Calculated results with some random noise added

Within approximate HSE06, the complex formed by Ge substituting for Si and a vacancy on the O sublattice ($\mathrm{Ge_{Si}}$–$\mathrm{V_{O}}$) in alpha-quartz SiO$_2$ (remark: Ge_Si–v_O(+2) may not be converged) is found to have a binding energy (positive if they attract) (Ge_Si(0) + v_O(+2) → Ge_Si–v_O(+2)) of 0.59 eV.